wurtzite-derived Mg<sub>2</sub>N<sub>3</sub>P, Al<sub>Mg</sub>, in the growth limit that most favours this defect by ML-r²SCAN with HSE06 band edges (remark: further charges may be stable) => formation energy for E<sub>F</sub> in the middle of the band gap 0.95 eV
Au<sub>3</sub>Sb<sub>4</sub>Y<sub>3</sub> (space group I-43d), Sn<sub>Sb</sub>, in the growth limit that most favours this defect by ML-r²SCAN with HSE06 band edges (remark: further charges may be stable) => formation energy for E<sub>F</sub> in the middle of the band gap 0.45 eV
Bi<sub>2</sub>MgSe<sub>4</sub> (space group Fd-3m), I<sub>Se</sub>, in the growth limit that most favours this defect by ML-r²SCAN with HSE06 band edges (remark: further charges may be stable) => formation energy for E<sub>F</sub> in the middle of the band gap 0.43 eV
ordered MgSe<sub>0.5</sub>S<sub>0.5</sub> (space group P3m1), H<sub>i</sub>, in the growth limit that most favours this defect by ML-r²SCAN with HSE06 band edges (remark: further charges may be stable) => formation energy for E<sub>F</sub> in the middle of the band gap 1.91 eV
ordered BeSn<sub>0.5</sub>Si<sub>0.5</sub>As<sub>2</sub> (space group I-4), N<sub>Sn</sub>, in the growth limit that most favours this defect by ML-r²SCAN+rVV10 with HSE06 band edges (remark: further charges may be stable) => formation energy for E<sub>F</sub> in the middle of the band gap 4.04 eV
Ba<sub>3</sub>O<sub>6</sub>PtZn (space group R-3c), Li<sub>Zn</sub>, in the growth limit that most favours this defect by ML-r²SCAN with HSE06 band edges (remark: further charges may be stable) => formation energy for E<sub>F</sub> in the middle of the band gap -1.11 eV
CeHf3O8 (space group P1), La on Ce's site by an ML model of the study of a defect (r²SCAN, against HSE06's band edges, with one trapped carrier's self-interaction removed) (remark: further charges may be stable) => ΔH<sub>f</sub> of the defect at E<sub>F</sub> = E<sub>VBM</sub> + E<sub>g</sub>/2 in its most favorable growth limit 0.53 eV
Ba<sub>4</sub>Bi<sub>2</sub>Te (space group I-42d), La<sub>Ba</sub> by an ML model of the study of a defect (r²SCAN+rVV10, against HSE06's band edges) (remark: further charges may be stable) => ΔH<sub>f</sub> of the defect at E<sub>F</sub> = E<sub>VBM</sub> + E<sub>g</sub>/2 in its most favorable growth limit 0.01 eV